Estimated by a model fitted to DFT

surrogate HSE06 run on 4H-silicon carbide, O-Mg pair (O_Si–Mg_Si) (remark: shallow levels aren't counted) finished: charge-state transition level (0/+1) referenced to the VBM = 0.43 eV
surrogate HSE06 run on tungstenite (tungsten disulfide) (P6₃/mmc, no. 194), O-Al pair (O_S–Al_W) (remark: shallow levels aren't counted) finished: charge-state transition level (-2/-1) referenced to the VBM = 0.62 eV
estimated HSE06 run on zinc oxide (ZnO), Fe-Al pair (Fe_Zn–Al_Zn) finished: E_bind for (Al_Zn-Fe_Zn)⁺¹ from Al_Zn⁺¹ + Fe_Zn⁰ (positive if bound) = 0.04 eV
ML-HSE06 run on carbon (C) (Fd3̄m, no. 227), Znᵢ diffusion, diamond-cubic, q = +2 finished: migration barrier = 2.12 eV
ML-predicted HSE06 run on β-gallium oxide (C2/m, no. 12), Mo-Br pair (Mo_Ga–Br_O) (remark: shallow levels aren't counted) finished: charge-state transition level (+3/+4) referenced to the VBM = 1.02 eV
estimated HSE06 run on aluminum nitride (AlN), Seᵢ diffusion, q = +2 finished: migration barrier = 1.67 eV
ML-HSE06 run on gallium arsenide (GaAs), Na-Be pair (Na_Ga–Be_Ga) finished: E_bind for E_F at the CBM (positive if bound) = -0.48 eV
ML-estimated HSE06 run on ordered Hf₀.₅Zr₀.₅O₂ (Pc, no. 7), Pᵢ diffusion, ordered ferroelectric, q = +3 finished: migration barrier = 1.5 eV
surrogate HSE06 run on indium phosphide (InP), vacancy-Ga pair (V_P–Ga_P) finished: E_bind for (Ga_P-V_P)⁰ from Ga_P⁻¹ + V_P⁺¹ (positive if bound) = 0.76 eV
ML-estimated HSE06 run on α-quartz SiO2 (P3221), P on O's site next to interstitial F finished: E_bind for neutral pair from neutral constituents (positive if bound) = 3.97 eV
estimated HSE06 run on bixbyite indium oxide, Cr-Si pair (Crᵢ–Si_In) finished: E_bind for (Si_In-Crᵢ)⁺² from Si_In⁺¹ + Crᵢ⁺¹ (positive if bound) = 0.46 eV
ML-predicted r²SCAN run on gold (Au), diffusion of Au-site Ta via Au vacancies finished: migration barrier = 0.98 eV
ML-estimated HSE06 run on diamond-cubic Ge (Fd-3m), O on Ge's site next to Pd on Ge's site finished: E_bind for (O_Ge-Pd_Ge)⁰ from O_Ge⁰ + Pd_Ge⁰ (positive if bound) = 1.73 eV
surrogate HSE06 run on hafnium silicate (HfSiO₄) (I4₁/amd, no. 141), Ta-Be pair (Ta_Si–Be_Hf) finished: E_bind for (Be_Hf-Ta_Si)⁻³ from Be_Hf⁻² + Ta_Si⁻¹ (positive if bound) = 0.32 eV
surrogate HSE06 run on monoclinic zirconia (P2₁/c, no. 14), W-Sr pair (W_Zr–Sr_Zr) (remark: shallow levels aren't counted) finished: charge-state transition level (+2/+3) under the CBM = 4.94 eV
estimated HSE06 run on Si2N2O (Cmc21), Be on Si's site next to O on N's site finished: E_bind for neutral pair from neutral constituents (positive if bound) = 5.79 eV
ML-HSE06 run on gallium phosphide (GaP), F-Si pair (Fᵢ–Si_Ga) finished: E_bind for (Si_Ga-Fᵢ)⁰ from Si_Ga⁺¹ + Fᵢ⁻¹ (positive if bound) = 0.57 eV
ML-predicted HSE06 run on wurtzite beryllium oxide (P6₃mc, no. 186), Co-Si pair (Coᵢ–Si_Be) finished: E_bind for (Si_Be-Coᵢ)⁻³ from Si_Be⁻² + Coᵢ⁻¹ (positive if bound) = 2.03 eV
ML-estimated HSE06 run on 2H-MoS2 (P63/mmc), As on Mo's site next to Sn on Mo's site (remark: shallow levels aren't counted) finished: charge-state transition level (-2/-1) referenced to the VBM = 0.92 eV
ML-predicted HSE06 run on antiferrodistortive strontium titanate, Ga-Ga pair (Ga_Ti–Ga_O) (remark: shallow levels aren't counted) finished: charge-state transition level (+4/+5) referenced to the VBM = 0.22 eV
ML-HSE06 run on zinc selenide (ZnSe), Na-vacancy pair (Naᵢ–V_Se) (remark: shallow levels aren't counted) finished: charge-state transition level (-1/+1) referenced to the VBM = 1.98 eV
estimated HSE06 run on alpha-alumina (R3̄c, no. 167), Y-Nb pair (Y_Al–Nb_Al) (remark: shallow levels aren't counted) finished: charge-state transition level (+1/+2) referenced to the VBM = 3.78 eV
ML-estimated HSE06 run on boron nitride (BN) (F4̄3m, no. 216), Be-Si pair (Beᵢ–Si_N) finished: E_bind for (Si_N-Beᵢ)⁺¹ from Si_N⁻¹ + Beᵢ⁺² (positive if bound) = 3.04 eV
estimated HSE06 run on rutile titanium dioxide (P4₂/mnm, no. 136), P-Li pair (P_Ti–Li_Ti) finished: E_bind for E_F at midgap (positive if bound) = 0.43 eV
ML-r²SCAN run on TaN (P-6m2), Ag migration by the vacancy mechanism, WC-type, on N's site, paired with a vacancy of N finished: migration barrier = 4.73 eV
surrogate r²SCAN run on ordered Si₀.₅Ge₀.₅ (F4̄3m, no. 216), Yᵢ diffusion, ordered zinc-blende, q = +3 finished: migration barrier = 1.72 eV
estimated HSE06 run on α-quartz GeO2 (P3121), Mg on Ge's site next to Y on Ge's site (remark: shallow levels aren't counted) finished: charge-state transition level (0/+1) referenced to the VBM = 1.57 eV
ML-predicted r²SCAN run on hafnium oxide (HfO₂) (Pca2₁, no. 29), Coᵢ diffusion, polar orthorhombic, q = +1 finished: migration barrier = 1.91 eV
ML-predicted HSE06 run on bixbyite scandium oxide, Fe-Ga pair (Feᵢ–Ga_Sc) finished: E_bind for (Ga_Sc-Feᵢ)⁰ from Ga_Sc⁰ + Feᵢ⁰ (positive if bound) = 0.47 eV
surrogate HSE06 run on C-type yttrium oxide, Na-C pair (Na_Y–C_O) finished: E_bind for neutral pair from neutral constituents (positive if bound) = 6.06 eV
estimated HSE06 run on cassiterite (tin dioxide), S-Ga pair (S_O–Ga_Sn) (remark: shallow levels aren't counted) finished: charge-state transition level (+1/+3) referenced to the VBM = 1.44 eV
ML-predicted HSE06 run on gallium nitride (GaN), Li-C pair (Liᵢ–C_Ga) finished: E_bind for (C_Ga-Liᵢ)⁺¹ from C_Ga⁺¹ + Liᵢ⁺¹ + e⁻ (positive if bound) = 0.66 eV